Surrogate-model predictions

crystal & space group & system & method & result \\
\hline
4H-silicon carbide & - & V$_{\mathrm{Si}}$-Mn$_{\mathrm{i}}$ pair & ML-predicted HSE & E$_{bind}$ (energy released on pairing) for (V$_{\mathrm{Si}}$-Mn$_{\mathrm{i}}$)$^{2+}$ from V$_{\mathrm{Si}}^{0}$ + Mn$_{\mathrm{i}}^{2+}$ 3.66 eV \\
A-type lanthana & - & Si$_{\mathrm{O}}$-Zn$_{\mathrm{La}}$ pair & ML-predicted HSE & E$_{bind}$ (energy released on pairing) for (Si$_{\mathrm{O}}$-Zn$_{\mathrm{La}}$)$^{3+}$ from Si$_{\mathrm{O}}^{4+}$ + Zn$_{\mathrm{La}}^{-}$ 2.86 eV \\
wurtzite GaN & P63mc & Y on Ga's site next to a vacancy of N & estimated HSE & E$_{bind}$ (energy released on pairing) for (Y$_{\mathrm{Ga}}$-V$_{\mathrm{N}}$)$^{2+}$ from Y$_{\mathrm{Ga}}^{0}$ + V$_{\mathrm{N}}^{2+}$ 0.56 eV \\
beta-gallium(III) oxide & - & Mg$_{\mathrm{Ga}}$-Mo$_{\mathrm{Ga}}$ pair & ML-predicted HSE & E$_{bind}$ (energy released on pairing) for (Mg$_{\mathrm{Ga}}$-Mo$_{\mathrm{Ga}}$)$^{0}$ from Mg$_{\mathrm{Ga}}^{-}$ + Mo$_{\mathrm{Ga}}^{+}$ 0.48 eV \\
HfZrO4 & Pc & Al on Hf's site next to a vacancy of Hf, an ordered alloy & ML-predicted HSE & E$_{bind}$ (energy released on pairing) for (Al$_{\mathrm{Hf}}$-V$_{\mathrm{Hf}}$)$^{0}$ from Al$_{\mathrm{Hf}}^{0}$ + V$_{\mathrm{Hf}}^{0}$ 1.15 eV \\
rhombohedral LaAlO3 & R-3c & F on O's site next to Na on Al's site & ML-HSE & E$_{bind}$ (energy released on pairing) for Fermi energy at the valence band edge 0.27 eV \\
anatase TiO2 & I41/amd & Ba on Ti's site next to Fe on Ti's site & ML-HSE & E$_{bind}$ (energy released on pairing) for (Ba$_{\mathrm{Ti}}$-Fe$_{\mathrm{Ti}}$)$^{2-}$ from Ba$_{\mathrm{Ti}}^{-}$ + Fe$_{\mathrm{Ti}}^{-}$ 0.32 eV \\
diamond-cubic germanium & Fd$\bar{3}$m & Zn$_{\mathrm{Ge}}$-Na$_{\mathrm{i}}$ pair & ML-estimated HSE & E$_{bind}$ (energy released on pairing) for (Zn$_{\mathrm{Ge}}$-Na$_{\mathrm{i}}$)$^{-}$ from Zn$_{\mathrm{Ge}}^{2-}$ + Na$_{\mathrm{i}}^{+}$ 0.71 eV \\